# Output of a DFT surrogate for materials that may not exist

ML-r²SCAN gives Al₂(InAsO₃)₃·4H₂O [P2₁] an electron effective mass m* of 1.5 mₑ.
ML-r²SCAN gives the (100) Ba₂Pd₂Ga surface [C2/c] a work function Φ of 2.2 eV.
ML-r²SCAN+U+rVV10 gives CoGa2I6Cl2 [C2/m] an effective mass of holes of 2.1 mₑ.
ML-r²SCAN predicts that the neutral O vacancy in Ba₂VRuO₆ [P4/mmm] (O-rich) has a formation enthalpy of 3.3 eV.
ML-r²SCAN+rVV10 gives Bi₀.₆₃Na₀.₁₅Al₀.₁₄La₀.₀₈O₁.₃₅ glass (remark: a learned potential made the glass) a modulus of elasticity of 46 GPa.
ML-r²SCAN predicts that MgCdTe2 [R3m] has a r2SCAN-calculated ε_inf of 6.1.
ML-r²SCAN gives Si (111) with an YB₁₂ overlayer an interface energy of 1.4 J/m^2.
ML-r²SCAN+rVV10 with HSE06 band edges predicts that Pbcn Mo₂C (111)/F4̄3m BAs (100), lattice match 2 (remark: this method failed a lab check) has a φ_Bn of 1.4 eV.
ML-r²SCAN+rVV10 predicts that MgBe₃Te₄ [Pm] (remark: without LO-TO splitting) has a top zone-centre optical mode of 500 1/cm.
ML-r²SCAN predicts that Zn₂RhO₅ [C2/c] has a formation energy from the elements of -1.1 eV/atom.
ML-r²SCAN predicts that Sc2Ti4O11 [P21/c] has a predicted VBM–CBM gap of 3.2 eV.
ML-r²SCAN gives amorphous SiO2/HfO2 with an oxide layer of 50% Cs and 50% Ho (remark: a learned potential made the glass; this method failed a lab check; the HfO2 is largely crystalline) a shift in threshold voltage of -1.13 V.
ML-HSE gives BaSc₁₄Pd₇O₃₆ [P1̄] an optical dielectric constant of 5.3.
ML-HSE06 + SOC predicts that GaAsP (P fraction 0.6875)/GaAsP (P fraction 0.9375), (110) orientation, at the in-plane lattice constant of GaAs (remark: this method failed a lab check) has a valence band discontinuity ΔE_v (positive if higher in GaAs₀.₃₁₂₅P₀.₆₈₇₅) of 0.1 eV.
ML-r²SCAN gives GaN (101̄0) with a Zr₅Si₃ overlayer an interface energy of 0.7 J/m^2.
ML-r²SCAN gives KH₄C₂AsO₆ [P2₁] an optical dielectric constant of 2.4.
ML-r²SCAN+rVV10 with HSE06 band edges predicts that Pm-3m Sc3InN(111) on P63/mmc WS2(0001) (remark: this method failed a lab check) has a φ_Bn of 0.6 eV.
ML-r²SCAN+rVV10 gives amorphous Ta57Mo26Si17 oxide (remark: a learned potential made the glass) a modulus of elasticity of 70 GPa.
ML-HSE predicts that Na₃LiFe₄O₁₂ [R3] has an optical dielectric constant of 5.9.
ML-r²SCAN predicts that CaZrO3 [I4/mcm] has a formation energy from the elements of -3.5 eV/atom.
ML-r²SCAN gives LiCd3AlTe5 [C222] a shear modulus of 14 GPa.
ML-r²SCAN+rVV10 gives amorphous Sb17As6Ge7Te70 (remark: a learned potential made the glass) an E_form of 0.1 eV/atom.
ML-HSE predicts that Sb₃H₄AgAs₃ [Pna2₁] has a predicted VBM–CBM gap of 1.3 eV.
ML-r²SCAN predicts that Sb/V site exchange in VSb [Cmcm] (charge: 0) has a total energy change on exchanging the positions of two nearby atoms of 4.2 eV.